Estimated by a model fitted to DFT

GaAs, pair made of an interstitial C atom and an interstitial F atom (C_i–F_i) / ML-predicted HSE / binding energy (positive if they attract) (C_i(0) + F_i(-1) → C_i–F_i(-1)) 0.7 eV
GaN, Vac_N-mediated O_N diffusion, q = 0 / ML-r²SCAN / migration barrier 4.16 eV
corundum (Al2O3), pair made of Al-site Zn and an interstitial Cl atom (Zn_Al–Cl_i) / estimated HSE (remark: shallow levels aren't counted) / transition level above valence band (+1/0) 0.98 eV
alpha-quartz GeO2 (P3121, no. 152), pair made of Ge-site Lu and O-site S (Lu_Ge–S_O) / estimated HSE / binding energy (positive if they attract) (Lu_Ge(-1) + S_O(0) → Lu_Ge–S_O(-1)) 0.19 eV
ZrHfO4 (Pc, no. 7), pair made of Hf-site Al and Hf-site Ge (Al_Hf–Ge_Hf), alloy with ordered site occupancy / ML-HSE / binding energy (positive if they attract) (Al_Hf(0) + Ge_Hf(+1) → Al_Hf–Ge_Hf(+1)) 0.53 eV
Ge, pair made of a monovacancy and an interstitial Na atom (Vac_Ge–Na_i) / ML-HSE / binding energy (positive if they attract) (v_Ge(-3) + Na_i(+1) → v_Ge–Na_i(-2)) 1.25 eV
rhombohedral AlLaO3, pair made of Al-site Be and Al-site Mg (Be_Al–Mg_Al) / ML-HSE / binding energy (positive if they attract) (Be_Al(-1) + Mg_Al(-1) → Be_Al–Mg_Al(-2)) -0.08 eV
cubic Sc2O3 (Ia-3, no. 206), pair made of Sc-site La and O-site S (La_Sc–S_O) / surrogate HSE / binding energy (positive if they attract) (La_Sc(+1) + S_O(+4) → La_Sc–S_O(+5)) 0.11 eV
alpha-quartz SiO2 (P3221, no. 154), pair made of Si-site Zn and Si-site Zn (Zn_Si–Zn_Si) / ML-estimated HSE (remark: shallow levels aren't counted) / transition level above valence band (-3/-4) 4.45 eV
monoclinic HfO2 (P21/c, no. 14), pair made of Hf-site W and an interstitial Cu atom (W_Hf–Cu_i) / ML-HSE / binding energy (positive if they attract) (between neutral defects) 0.96 eV
bixbyite Y2O3, pair made of Y-site C and an O interstitial (C_Y–O_i) / estimated HSE / binding energy (positive if they attract) (between neutral defects) 3.23 eV
2H-MoS2, pair made of an interstitial H atom and an interstitial Li atom (H_i–Li_i) / ML-predicted HSE / binding energy (positive if they attract) (between neutral defects) 1.17 eV
InP, pair made of In-site Ge and P-site O (Ge_In–O_P) / estimated HSE / binding energy (positive if they attract) (between neutral defects) 0.91 eV
ZnGaInO4 (P2/m, no. 10), pair made of Ga-site Ca and In-site W (Ca_Ga–W_In), alloy with ordered site occupancy / ML-predicted HSE / binding energy (positive if they attract) (Ca_Ga(-1) + W_In(+3) → Ca_Ga–W_In(+2)) 1.06 eV
C (Fd-3m, no. 227), S diffusing interstitially, diamond-cubic, q = +1 / estimated r²SCAN / migration barrier 2.16 eV
ZnTe, Vac_Zn-mediated Fe_Zn diffusion, q = -3 / ML-predicted HSE / migration barrier 1.26 eV
monoclinic ZrO2, pair made of Zr-site Ta and an interstitial Be atom (Ta_Zr–Be_i) / surrogate HSE / binding energy (positive if they attract) (Ta_Zr(+1) + Be_i(+2) → Ta_Zr–Be_i(+3)) -0.25 eV
AlN, Cd diffusing interstitially, q = +2 / ML-estimated HSE / migration barrier 0.96 eV
2H-WSe2 (P63/mmc, no. 194), pair made of an interstitial H atom and an interstitial K atom (H_i–K_i) / surrogate HSE (remark: shallow levels aren't counted) / transition level above valence band (+1/0) 1.26 eV
HfSiO4 (I41/amd), Cu on Si's site next to interstitial Na / estimated HSE (remark: shallow levels aren't counted) / transition level above valence band (+2/+1) 0.06 eV
4H-SiC (P63mc, no. 186), pair made of C-site P and Si-site Re (P_C–Re_Si) / surrogate HSE (remark: shallow levels aren't counted) / transition level above valence band (+1/0) 2.1 eV
GaInAs2 (P-4m2, no. 115), Ti diffusing interstitially, ordered zinc-blende, q = +1 / surrogate HSE / migration barrier 0.99 eV
AlAs, N diffusing interstitially, q = -3 / estimated HSE / migration barrier 1.59 eV
CaF2 (Fm-3m, no. 225), Be diffusing interstitially, fluorite-type, q = 0 / ML-predicted HSE / migration barrier 0.91 eV
MgO, pair made of Mg-site Sn and Mg-site Ti (Sn_Mg–Ti_Mg) / ML-predicted HSE / binding energy (positive if they attract) (between neutral defects) 0.37 eV
rutile SnO2, pair made of Sn-site C and Sn-site Mn (C_Sn–Mn_Sn) / estimated HSE (remark: shallow levels aren't counted) / transition level above valence band (+2/+1) 0.5 eV
β-Si3N4, pair made of N-site Br and Si-site P (Br_N–P_Si) / ML-HSE (remark: shallow levels aren't counted) / transition level below conduction band (-1/-3) 0.73 eV
wurtzite ZnO (P63mc), C on O's site next to interstitial Li / estimated HSE / binding energy (positive if they attract) (C_O(+4) + Li_i(+1) → C_O–Li_i(+5)) -1.24 eV
TiO2 (I41/amd, no. 141), Vac_O-mediated P_O diffusion, anatase, q = +1 / ML-r²SCAN / migration barrier 2.07 eV
GaSb, Hf diffusing interstitially, q = +1 / surrogate r²SCAN / migration barrier 1.56 eV
Cu, Vac_Cu-mediated S_Cu diffusion / surrogate r²SCAN / migration barrier 0.75 eV
GaP, pair made of Ga-site As and Ga-site Lu (As_Ga–Lu_Ga) / estimated HSE / binding energy (positive if they attract) (As_Ga(+1) + Lu_Ga(0) → As_Ga–Lu_Ga(+1)) 0.18 eV